compound & space group & case & theory & remark & ionization energy [eV] \\
\hline
RbTbSe2(10-14) surface & R-3m, no. 166 & from the bulk band edges & ML-r²SCAN+rVV10 & 4f levels left out & 4.8 \\
tin(II) oxide (SnO) & Cmcm, no. 63 & (111) face, from the bulk band edges & ML-HSE06 hybrid DFT & - & 5.1 \\
Cs2Ba(CO3)2(0001) surface & R-3, no. 148 & from the bulk band edges & ML-HSE06 hybrid DFT & - & 4.9 \\
BiGaTeO6(10-11) surface & P321, no. 150 & from the bulk band edges & ML-r2SCAN meta-GGA & - & 6.5 \\